Surrogate-model predictions for materials that may not exist

Formula  Functional  Remark  Result
β-(Al<sub>x</sub>Ga<sub>1−x</sub>)<sub>2</sub>O<sub>3</sub> (x = 0.125)/β-Al<sub>0.75</sub>In<sub>0.5</sub>Ga<sub>0.75</sub>O<sub>3</sub> (substrate: β-Al<sub>0.75</sub>In<sub>0.25</sub>GaO<sub>3</sub>(001))  an ML model of a dielectric-dependent hybrid with spin–orbit coupling  this method failed a lab check  conduction-band edge of β-Al<sub>0.75</sub>In<sub>0.5</sub>Ga<sub>0.75</sub>O<sub>3</sub> above that of β-Al<sub>0.25</sub>Ga<sub>1.75</sub>O<sub>3</sub> -0.13 eV
CaHfO3/BiSc0.75Al0.25O3 heterostructure (substrate: LaScO3(001))  an ML model of a dielectric-dependent hybrid with spin–orbit coupling  this method failed a lab check  conduction-band edge of BiAl<sub>0.25</sub>Sc<sub>0.75</sub>O<sub>3</sub> above that of CaHfO<sub>3</sub> -2.05 eV
β-(Al<sub>x</sub>Ga<sub>1−x</sub>)<sub>2</sub>O<sub>3</sub> (x = 0.125)/β-Al<sub>0.25</sub>In<sub>0.5</sub>Ga<sub>1.25</sub>O<sub>3</sub> (substrate: β-Al<sub>1.25</sub>In<sub>0.25</sub>Ga<sub>0.5</sub>O<sub>3</sub>(010))  an ML model of a dielectric-dependent hybrid with spin–orbit coupling  this method failed a lab check  conduction-band edge of β-Al<sub>0.25</sub>In<sub>0.5</sub>Ga<sub>1.25</sub>O<sub>3</sub> above that of β-Al<sub>0.25</sub>Ga<sub>1.75</sub>O<sub>3</sub> -0.60 eV
β-(Al<sub>x</sub>Ga<sub>1−x</sub>)<sub>2</sub>O<sub>3</sub> (x = 0.625)/β-Al<sub>1.25</sub>In<sub>0.25</sub>Ga<sub>0.5</sub>O<sub>3</sub> (substrate: β-Al<sub>0.25</sub>In<sub>0.25</sub>Ga<sub>1.5</sub>O<sub>3</sub>(010))  an ML model of a dielectric-dependent hybrid with spin–orbit coupling  this method failed a lab check  conduction-band edge of β-Al<sub>1.25</sub>In<sub>0.25</sub>Ga<sub>0.5</sub>O<sub>3</sub> above that of β-Al<sub>1.25</sub>Ga<sub>0.75</sub>O<sub>3</sub> -0.52 eV
Ba0.5Pb0.5TiO3/BaTiO3 on Ba0.5Pb0.5Zr0.5Ge0.5O3(001)  an ML model of a dielectric-dependent hybrid with spin–orbit coupling  this method failed a lab check  conduction-band edge of BaTiO<sub>3</sub> above that of Ba<sub>0.5</sub>Pb<sub>0.5</sub>TiO<sub>3</sub> 0.03 eV
β-AlGaO<sub>3</sub>/β-Al<sub>1.5</sub>In<sub>0.25</sub>Ga<sub>0.25</sub>O<sub>3</sub> (substrate: β-Al<sub>0.25</sub>Ga<sub>1.75</sub>O<sub>3</sub>(001))  an ML model of a dielectric-dependent hybrid with spin–orbit coupling  this method failed a lab check  conduction-band edge of β-Al<sub>1.5</sub>In<sub>0.25</sub>Ga<sub>0.25</sub>O<sub>3</sub> above that of β-AlGaO<sub>3</sub> -0.04 eV
SrHfO3/KTaO3 on Ba0.5Pb0.5TiO3(001)  an ML model of a dielectric-dependent hybrid with spin–orbit coupling  this method failed a lab check  conduction-band edge of KTaO<sub>3</sub> above that of SrHfO<sub>3</sub> -2.40 eV
AgTaO<sub>3</sub>/YScO<sub>3</sub> (substrate: KTa<sub>0.5</sub>Sb<sub>0.5</sub>O<sub>3</sub>(001))  an ML model of a dielectric-dependent hybrid with spin–orbit coupling  this method failed a lab check  conduction-band edge of YScO<sub>3</sub> above that of AgTaO<sub>3</sub> 2.78 eV
BaSn<sub>x</sub>Ti<sub>1−x</sub>O<sub>3</sub> (x = 0.5)/SrSn<sub>x</sub>Ti<sub>1−x</sub>O<sub>3</sub> (x = 0.5) (substrate: KTaO<sub>3</sub>(001))  an ML model of a dielectric-dependent hybrid with spin–orbit coupling  this method failed a lab check  conduction-band edge of SrSn<sub>0.5</sub>Ti<sub>0.5</sub>O<sub>3</sub> above that of BaSn<sub>0.5</sub>Ti<sub>0.5</sub>O<sub>3</sub> 0.19 eV
PbSnO<sub>3</sub>/Sr<sub>x</sub>Ca<sub>1−x</sub>HfO<sub>3</sub> (x = 0.5) (substrate: LaInO<sub>3</sub>(001))  an ML model of a dielectric-dependent hybrid with spin–orbit coupling  this method failed a lab check  conduction-band edge of Sr<sub>0.5</sub>Ca<sub>0.5</sub>HfO<sub>3</sub> above that of PbSnO<sub>3</sub> 2.56 eV
Ba<sub>x</sub>Ca<sub>1−x</sub>HfO<sub>3</sub> (x = 0.5)/KTaO<sub>3</sub> (substrate: SrTiO<sub>3</sub>(001))  an ML model of a dielectric-dependent hybrid with spin–orbit coupling  this method failed a lab check  conduction-band edge of KTaO<sub>3</sub> above that of Ba<sub>0.5</sub>Ca<sub>0.5</sub>HfO<sub>3</sub> -2.09 eV
Sr<sub>x</sub>Pb<sub>1−x</sub>SnO<sub>3</sub> (x = 0.5)/PbSnO<sub>3</sub> (substrate: Ba<sub>0.5</sub>Pb<sub>0.5</sub>Hf<sub>0.75</sub>Sn<sub>0.25</sub>O<sub>3</sub>(001))  an ML model of a dielectric-dependent hybrid with spin–orbit coupling  this method failed a lab check  conduction-band edge of PbSnO<sub>3</sub> above that of Sr<sub>0.5</sub>Pb<sub>0.5</sub>SnO<sub>3</sub> -0.04 eV